Estimates for ideal, clean interfaces

Within surrogate r²SCAN+rVV10, NbP(103) (I4₁md) with a HfRu(110) (Pm-3m) overlayer is found to have a work of separation of 3.7 J/m².
Within surrogate r²SCAN+rVV10, Li(100) (Im-3m) with an YZn(100) (Pm-3m) overlayer is found to have a work of separation of 1.94 J/m².
Within surrogate r²SCAN+rVV10, ScGe₂(001) (Cmcm) with a TiN(100) (Fm-3m) overlayer is found to have a work of separation of 1.34 J/m².
Within surrogate r²SCAN+rVV10, Pm-3m ZrRh3(110) on I-42d MgGeP2(110) (remark: this method failed a lab check: work of separation) is found to have a work of separation of 3.68 J/m².
the Ba(110)/Si-terminated La₂SiO₅(010) interface was studied in surrogate r²SCAN+rVV10 (remark: this method failed a lab check: a work of adhesion's change between two substrates), where its work of separation equals 0.88 J/m².
Fm-3m Pd(111) on Imm2 Cu2SnTe3(121) was studied in surrogate r²SCAN+rVV10, where its work of separation equals 2.37 J/m².
Na₂Se(111) (Fm-3m) with an Ir(111) (Fm-3m) overlayer was studied in surrogate r²SCAN+rVV10 (remark: this method failed a lab check: work of separation), where its work of separation equals 0.83 J/m².
Within surrogate r²SCAN+rVV10, AlInAs₂(001) (P-4m2) [zincblende (100)] with an AlAs(100) (F-43m) overlayer is found to have a work of separation of 1.56 J/m².